A fitted model's guesses for real and hypothetical materials (not first-principles results).

| crystal | space group | system | theory | remark | E(0/-) - E_VBM [eV] |
|---|---|---|---|---|---|
| Hg5Zn3S8 | I-4m2 | S vacancy | ML-r²SCAN with HSE06 band edges | further charges may be stable | 1.36 |
| hexagonal ZnTe | P6_3mc, hexagonal | fluorine substituting for tellurium (F_Te) | ML-DD-RSH-CAM | further charges may be stable | 1.60 |
| tetragonal BaPo3 | P-42_1m, tetragonal | bromine substituting for polonium (Br_Po) | ML-HSE06 | further charges may be stable | 0.85 |
| triclinic Cs2NdYO4 | P-1, triclinic | hydrogen substituting for oxygen (H_O) | ML-r²SCAN with HSE06 band edges | further charges may be stable; 4f levels left out | 4.19 |
| cubic Cs3SbO3 | I-43m, cubic | potassium substituting for cesium (K_Cs) | ML-r²SCAN with HSE06 band edges | further charges may be stable | 3.45 |
| MgIn2SnP4 | I-42m | Li on Mg's site | ML-r²SCAN with HSE06 band edges | further charges may be stable | 0.07 |
| monoclinic C6H6NTlO3S | P2_1/c, monoclinic | hydrogen-site vacancy (V_H) | ML-HSE06 | further charges may be stable | 2.23 |
| C10H10N2S6Zn | C2/c | Sn on N's site | ML-HSE06 | further charges may be stable | 2.12 |
| monoclinic Cu2CdGeTeSe3 | Cm, monoclinic | nitrogen substituting for tellurium (N_Te) | ML-DD-RSH-CAM | further charges may be stable | 0.10 |
| LiPrO2 | P21/c | N on O's site | ML-HSE06 | further charges may be stable; 4f levels left out | 1.97 |
| monoclinic Ca2P2O7 | C2/m, monoclinic | oxygen self-interstitial (O_i) | ML-r²SCAN with HSE06 band edges | further charges may be stable | 2.68 |
| tetragonal ordered CdGe0.5Si0.5P2 | I-4, tetragonal | nitrogen substituting for germanium (N_Ge) | ML-r²SCAN with HSE06 band edges | further charges may be stable | 1.17 |
| rhombohedral ZnInGaO4 | R3m, rhombohedral | nitrogen substituting for oxygen (N_O) | ML-r²SCAN with HSE06 band edges | further charges may be stable | 2.42 |
| CaBi2Ta2O9 | Cmc21 | Co on Ta's site | ML-r²SCAN with HSE06 band edges | further charges may be stable | 0.92 |
| monoclinic Sb2Se3 | C2/m, monoclinic | nitrogen substituting for selenium (N_Se) | ML-r²SCAN+rVV10 with HSE06 band edges | further charges may be stable | 0.00 |
| orthorhombic BaCdSe2 | Pnma, orthorhombic | antisite barium on the cadmium sublattice (Ba_Cd) | ML-DD-RSH-CAM | further charges may be stable | 2.45 |
| Sr2GeO4 | Fddd | N on O's site | ML-HSE06 | further charges may be stable | 2.89 |
| Ba3Ga3As5 | R-3c | Ba vacancy | ML-r²SCAN+rVV10 with HSE06 band edges | further charges may be stable | 0.06 |
| trigonal Mg2SiO4 | P-3m1, trigonal | nitrogen substituting for oxygen (N_O) | ML-r²SCAN with HSE06 band edges | further charges may be stable | 2.79 |
| monoclinic C9H7AgN2 | P2_1, monoclinic | hydrogen-site vacancy (V_H) | ML-r²SCAN+rVV10 with HSE06 band edges | further charges may be stable | 2.91 |
| rhombohedral GaBi3O6 | R-3, rhombohedral | carbon substituting for oxygen (C_O) | ML-r²SCAN with HSE06 band edges | further charges may be stable | 1.81 |
| monoclinic TiSnO3 | P2_1/m, monoclinic | aluminum substituting for titanium (Al_Ti) | ML-r²SCAN+rVV10 with HSE06 band edges | further charges may be stable | 0.63 |
| hexagonal Sr4Nb2O9 | P6_3/m, hexagonal | nickel substituting for niobium (Ni_Nb) | ML-HSE06 | further charges may be stable | 1.35 |
| tetragonal AgIn2SbS2 | I-4m2, tetragonal | oxygen substituting for sulfur (O_S) | ML-HSE06 | further charges may be stable | 0.77 |
| orthorhombic Ca2BiO2(AsO4) | Cmc2_1, orthorhombic | carbon substituting for arsenic (C_As) | ML-r²SCAN with HSE06 band edges | further charges may be stable | 1.22 |
| monoclinic InTaO4 | P2/c, monoclinic | titanium substituting for tantalum (Ti_Ta) | ML-r²SCAN with HSE06 band edges | further charges may be stable | 1.22 |
| CsAgO | I4/mmm | N on O's site | ML-r²SCAN+rVV10 with HSE06 band edges | further charges may be stable | 2.33 |
| trigonal BaGaSnH | P3m1, trigonal | europium substituting for gallium (Eu_Ga) | ML-r²SCAN with HSE06 band edges | further charges may be stable | 0.33 |
| tetragonal CsMg9NpNi2Te11 | P4, tetragonal | tellurium-site vacancy (V_Te) | ML-r²SCAN with HSE06 band edges | further charges may be stable | 1.26 |
| orthorhombic Y2ZnS4 | Pnma, orthorhombic | bromine substituting for sulfur (Br_S) | ML-r²SCAN with HSE06 band edges | further charges may be stable | 3.40 |
| orthorhombic CuC2N3 | Cmcm, orthorhombic | interstitial hydrogen atom (H_i) | ML-r²SCAN+rVV10 with HSE06 band edges | further charges may be stable | 1.97 |
| tetragonal CdAs2 | I4_122, tetragonal | silicon substituting for arsenic (Si_As) | ML-r²SCAN+rVV10 with HSE06 band edges | further charges may be stable | 0.11 |